{"formula": "Ca7Ta3Mo3CN17", "sg": "Cmc2_1", "xc": "ML-DFT (r2SCAN)", "conduction-band effective mass [mₑ]": 2.0}
{"formula": "AgCuAl2S4", "sg": "I-4", "xc": "ML-r2SCAN+rVV10", "conduction-band effective mass [mₑ]": 0.27}
{"formula": "CaLaHOCl2", "sg": "P4/nmm", "xc": "ML-DFT (r2SCAN)", "conduction-band effective mass [mₑ]": 1.2}
{"formula": "Ag2GeS3", "sg": "Cmc2_1", "xc": "ML-DFT (r2SCAN)", "conduction-band effective mass [mₑ]": 0.18}
{"formula": "dilithium tetrachlorocuprate(II)", "sg": "C2/m", "xc": "ML-DFT (r2SCAN)", "conduction-band effective mass [mₑ]": 14}
{"formula": "HoScNb6O18", "sg": "C2", "xc": "ML-DFT (r2SCAN)", "conduction-band effective mass [mₑ]": 3}
{"formula": "KBaAlH6", "sg": "F-43m", "xc": "ML-DFT (r2SCAN)", "conduction-band effective mass [mₑ]": 0.5}
{"formula": "Fe2SiO4F2", "sg": "Pnma", "xc": "ML-DFT (r2SCAN)", "conduction-band effective mass [mₑ]": 16}
{"formula": "Zn(NH3)CO3", "sg": "Pna2_1", "xc": "ML-r2SCAN+rVV10", "conduction-band effective mass [mₑ]": 0.6}
{"formula": "Li6O(SeO4)2", "sg": "Fm-3m", "xc": "ML-DFT (r2SCAN)", "conduction-band effective mass [mₑ]": 0.7}
{"formula": "Na5In4I9", "sg": "I4/mmm", "xc": "ML-r2SCAN+rVV10", "conduction-band effective mass [mₑ]": 0.4}
{"formula": "CaLu2Se4", "sg": "Pnma", "xc": "ML-r2SCAN+rVV10", "conduction-band effective mass [mₑ]": 0.5}
{"formula": "potassium yttrium pyrophosphate", "sg": "Cmcm", "xc": "ML-r2SCAN+rVV10", "conduction-band effective mass [mₑ]": 0.6}
{"formula": "BiTeAsSeS", "sg": "P21/c", "xc": "ML-r2SCAN+rVV10", "conduction-band effective mass [mₑ]": 0.23}
{"formula": "Rb2HI", "sg": "R-3m", "xc": "ML-r2SCAN+rVV10", "conduction-band effective mass [mₑ]": 0.6}
{"formula": "SrInMo3PtO10", "sg": "P-1", "xc": "ML-r2SCAN+U", "conduction-band effective mass [mₑ]": 2.5}
{"formula": "PPtF7", "sg": "P2_1/c", "xc": "ML-r2SCAN+rVV10", "conduction-band effective mass [mₑ]": 6}
{"formula": "BaB2Se4", "sg": "P2_1/c", "xc": "ML-DFT (r2SCAN)", "conduction-band effective mass [mₑ]": 1.3}
{"formula": "zinc thiogallate", "sg": "P-3m1", "xc": "ML-r2SCAN+rVV10", "conduction-band effective mass [mₑ]": 0.23}
{"formula": "SrCaCd2O4", "sg": "Pm", "xc": "ML-r2SCAN, without spin-orbit coupling", "conduction-band effective mass [mₑ]": 0.3}
{"formula": "SrCeCu2O4", "sg": "Cm", "xc": "ML-r2SCAN+U", "conduction-band effective mass [mₑ]": 37}
{"formula": "Mn2Co9Sb12O18F26", "sg": "R3", "xc": "ML-r2SCAN+U", "conduction-band effective mass [mₑ]": 1.3}
{"formula": "Ga4NbO8", "sg": "C2/m", "xc": "ML-DFT (r2SCAN)", "conduction-band effective mass [mₑ]": 3}
{"formula": "Cd(SH)Cl", "sg": "I222", "xc": "ML-r2SCAN+rVV10, without spin-orbit coupling, over all directions", "conduction-band effective mass [mₑ]": 0.3}